Mg6ZnLa2 (R-3, no. 148) | ML-DFT (r2SCAN) | absorption cross section per unit volume of a small sphere in water from 400 to 700 nm: 17.0 μm²/μm³
AgWO2(NO3) (Pbcn, no. 60) | ML-DFT (r2SCAN) | non-SOC r2SCAN band gap: 2.12 eV
PdZn15 (P-6m2, no. 187) | ML-DFT (r2SCAN) | absorption cross section per unit volume of a small sphere in water from 700 to 1350 nm: 3.36 μm²/μm³
CaFe2(As2O7)2 (013) (P2, no. 3), from the bulk band edges | ML-r2SCAN+U | electron affinity: 5.64 eV
Ni2HfSb (P6_3/mmc, no. 194) | ML-DFT (r2SCAN) | figure of merit ρλ along the optimal transport axis: 11.8 ×10⁻¹⁶ Ω m²
Se2NiSi (Pmc21) | ML-DFT (r2SCAN) | atomization energy per atom: 4.02 eV/atom
Cs2KYAs2 (Ibam, no. 72) | ML-r2SCAN+rVV10 and r2SCAN | sum of IR intensities: 986 km/mol
Ca2MgRh5Si2 (P4/mbm, no. 127) | ML-DFT (r2SCAN) | percentage of solar radiation absorbed by an opaque slab: 43.3 %
La5Ir3Al2 (I213) | ML-DFT (r2SCAN) | Im(ε) at 633 nm: 17.2
CuHf2O7 (P-1) | ML-r2SCAN+U+rVV10 | estimated Eg (direct): 0.95 eV
BiLuO3 (R3c, no. 161) | ML-DFT (r2SCAN) | maximum longitudinal piezoelectric strain coefficient: 90.2 pC/N
MgAu6Sn (P4/mmm) | ML-DFT (r2SCAN) | electronic DOS at the Fermi energy: 0.325 per eV per atom
Sr3Ag4Ge4 (Immm), neutral Sr vacancy | ML-DFT (r2SCAN) | net magnetic moment of the vacancy supercell relative to the pristine supercell: 0.001 μB
MnSiON (Pca2_1, no. 29) | ML-r2SCAN+U and HSE06 | ωLO,max: 1039 cm⁻¹
Cu3(AsO4)2 (P2_1/c, no. 14), Cl-for-O substitution (ClO) | ML-hybrid DFT (HSE06) (remark: further charges may be stable) | Ec − ε(0/−): 1.07 eV
BaLa7 (Fm-3m, no. 225) | ML-DFT (r2SCAN) | VLT (10 nm film): 22.6 %